Approximate values: calculated results with some random noise added.

The entry for substitutional N on the O site adjacent to substitutional S on the O site (N(O)–S(O)) in zincite (ZnO) (remark: N_O–S_O can rearrange into a lower defect) records the approximate HSE transition level above valence band (+1/0) as about 0.66 eV.
The valence offset (film less substrate) obtained with approximate r²SCAN+rVV10 with HSE06 band edges for the tetragonal Zr3GeO8(001)/SiO2(110) (I-42d) heterojunction is 0.99 eV.
Modelling substitutional Cl on the C site adjacent to a vacancy on the C sublattice (Cl(C)–V(C)) in 4H-SiC (remark: Cl_C–v_C(+5) may not be converged; Cl_C–v_C(+4) may not be converged) with approximate r²SCAN, one finds that the transition level above valence band (+5/+4) is about -0.37 eV.
The approximate r²SCAN result for the unrelaxed work of separation of Ir3Y on an amorphous Al2O3 substrate (remark: a learned potential made the glass) is about 2.06 J/m².
Approximate r²SCAN transition level above valence band (+3/+2) for substitutional N on the O site adjacent to substitutional N on the O site (N(O)–N(O)) in monoclinic ordered Hf0.5Zr0.5O2 (Pc, ordered alloy phase): 1.6 eV.
Estimated shift of the electron barrier for the B-doped a-Ti0.50Si0.50/Si contact (sample 6, dopant on Si site 3 in plane 4, with 4 Si neighbors) (approximate r²SCAN (VASP, relaxed, k points: 4)): about 0.83 eV.
This section concerns C on O's site in hexagonal La2O3 (P-3m1), whose metastable transition level above valence band (+1/0) in approximate r²SCAN is about 2.2 eV.
The approximate HSE functional places the transition level above valence band (+1/0) for Lu on Hf's site next to interstitial Li in monoclinic HfO2 (P21/c) at 0.1 eV.
Approximate r²SCAN puts the segregation energy per defect for the second configuration of the Cu Σ5(310) GB with interstitial C at site 2 at -1.04 eV.
The approximate PBE0 data give the transition level above valence band (0/-1) for substitutional La on the Zr site adjacent to substitutional N on the O site (La(Zr)–N(O)) in zircon-type ZrSiO4 as about 2.21 eV.
For substitutional Zn adjacent to an interstitial Cu atom (Zn(Si)–Cu(i)) in diamond cubic Si (Fd-3m), the binding energy (positive if they attract) (between neutral defects) at the approximate HSE level of theory is 2.1 eV.
For substitutional O on the As site adjacent to substitutional Te on the As site (O(As)–Te(As)) in ZB GaAs (remark: the host may rearrange around O_As–Te_As(0)), approximate r²SCAN gives the metastable transition level above valence band (+1/0) as -0.31 eV.
Approximate HSE puts the metastable transition level below conduction band (-1/-2) for a vacancy on the O sublattice adjacent to a vacancy on the O sublattice (V(O)–V(O)) in monoclinic ordered Hf0.5Zr0.5O2 (Pc, ordered alloy phase) at 0.86 eV.
Approximate HSE binding energy (positive if they attract) (between neutral defects) for substitutional F on the O site adjacent to substitutional N on the O site (F(O)–N(O)) in monoclinic ZrO2: 3.9 eV.
The migration barrier (along [0 1 0]) obtained with approximate HSE for Al migration by the vacancy mechanism in Ga2O3 (C2/m, β-phase, on Ga's site, paired with a vacancy of Ga, charge -3) (remark: r2SCAN's barrier changed by -0.31 eV from the smaller supercell to the larger, so it may not be converged in the cell's size) is about 2.2 eV.
We consider the GaP0.75Sb0.25/Al0.6875Ga0.3125As0.5625P0.4375 heterojunction, (001) orientation, at the in-plane lattice constant of GaAs, for which the approximate HSE06+SOC electron barrier from the first layer into the second is about -0.6 eV.
The approximate r²SCAN result for the binding energy (positive if they attract) (Sc_Ti(-1) + v_Sr(-2) → Sc_Ti–v_Sr(-3)) of Sc on Ti's site next to a vacancy of Sr in tetragonal SrTiO3 (I4/mcm) (remark: sensitive to the host's soft mode; the perfect host can distort, which the reference lacks) is about 0.3 eV.
Approximate HSE metastable transition level below conduction band (+1/0) for a vacancy on the Si sublattice adjacent to an interstitial H atom (V(Si)–H(i)) in sinoite (Si2N2O) (remark: the host may rearrange around v_Si–H_i(+1); the host may rearrange around v_Si–H_i(0); v_Si–H_i(0) may not be converged): about 4.6 eV.
